Machine-learning estimates, not calculations

| Compound | Method | Remark | Work of separation [J/m²] |
|---|---|---|---|
| Ti₂Se (100) on top of rubidium oxide (110) | ML-r2SCAN+rVV10 | this method failed a lab check: work of separation | 1.23 |
| P-31m Ta2N(11-2-1) on Im-3m Na(100) | ML-r2SCAN+rVV10 | - | 1.11 |
| magnesium (0001) on Y-terminated yttrium diboride (0001) | ML-r2SCAN+rVV10 | this method has passed no lab check, and failed one on pairs that react | 1.63 |
| Bi(0001) on MoN(10−11) (δ-MoN structure) | ML-r2SCAN+rVV10 | this method has passed no lab check, and failed one on pairs that react | 1.39 |
| Nb₃B₄ (001) on top of V₃Ge (110) | ML-r2SCAN+rVV10 | - | 5.45 |
| cobalt (0001) on Sr-terminated strontium stannate (010) | ML-r2SCAN+rVV10 | this method failed a lab check: a work of adhesion's change between two substrates | 1.1 |
| PdCu₃ (100) on top of dinickel boride (101) | ML-r2SCAN+rVV10 | - | 3.7 |
| ruthenium (0001) on lithium chloride (001) | ML-r2SCAN+rVV10 | this method failed a lab check: a work of adhesion's change between two substrates | 0.53 |